* BaSrBe4P4 (P-3m1): ML-r²SCAN conduction-band effective mass 0.45 m_e
* Na₅Mn₂F₁₂ (C2/m): ML-r2SCAN+U conduction-band effective mass 16.6 m_e
* C₆H₆BrCuNS₃ (P1̄): ML-r2SCAN+rVV10 conduction-band effective mass 14.7 m_e
* C₁₁H₁₄N₂O₄S (P2₁): ML-r2SCAN+rVV10 conduction-band effective mass 7.0 m_e